Q: What does ML-r²SCAN+U give for FeYIn2O6 (space group R3)?
A: The estimated band-gap energy is 2.83 eV.

Q: What does ML-r²SCAN+rVV10 give for SrYAgSe3 (space group Cmcm)?
A: The estimated band-gap energy is 1.74 eV.

Task: estimate the ML-r²SCAN+rVV10 result for Sb2Si3S6 (space group I-43m).
Answer: estimated band-gap energy 1.81 eV

Q: What does ML-r²SCAN+rVV10 give for H28C46S3O3 (space group Fmm2)?
A: The estimated band-gap energy is 0.72 eV.